Predictions of a model fitted to DFT for known or invented materials:

When FrKCr2Mo4O16 (P63/mmc) is calculated with ML-DFT (r2SCAN), the incompressibility is 41 GPa.

We ran ML-DFT (r2SCAN) on PrSi (Pnma) and found that its incompressibility is 78 GPa.

We ran ML-DFT (r2SCAN) on Zn<sub>5</sub>Re<sub>2</sub>N<sub>8</sub> (P-4) and found that its incompressibility is 128 GPa.

When MgSO<sub>4</sub> (I-4) is calculated with ML-DFT (r2SCAN), the incompressibility is 14 GPa.

When V<sub>3</sub>Os<sub>4</sub>Al (Im-3m) is calculated with ML-DFT (r2SCAN), the incompressibility is 298 GPa.

We ran ML-DFT (r2SCAN) on HScSe2 (R3m) and found that its incompressibility is 26 GPa.

We ran ML-DFT (r2SCAN) on FrW<sub>2</sub>O<sub>6</sub> (Pmma) and found that its incompressibility is 157 GPa.

When Zn<sub>3</sub>W<sub>2</sub>O<sub>9</sub> (P2<sub>1</sub>) is calculated with ML-r2SCAN+U, the incompressibility is 59 GPa.

When Mn<sub>2</sub>Al<sub>3</sub> (C2/c) is calculated with ML-DFT (r2SCAN), the incompressibility is 93 GPa.

We ran ML-DFT (r2SCAN) on SnGaS<sub>3</sub> (Cc) and found that its incompressibility is 20 GPa.

When Ti4Al3Co25Pd24 (I4/mmm) is calculated with ML-DFT (r2SCAN), the incompressibility is 186 GPa.

When Pb2(CN2)N2 (P21/c) is calculated with ML-DFT (r2SCAN), the incompressibility is 43 GPa.